Values estimated by a neural network:

With an ML model of a learned potential, we obtain for amorphous Si34Sb13Se28Te25 a density (d) of 4.03 g/cm^3.
Calculations on a-Te–Al–Sr–Ti–O–N (15 at.% Te, 13.7 at.% Al, 12 at.% Sr, 2.1 at.% Ti, 37.7 at.% O and 19.4 at.% N) with an ML model of a learned potential yield a density (d) of 4.20 g/cm^3.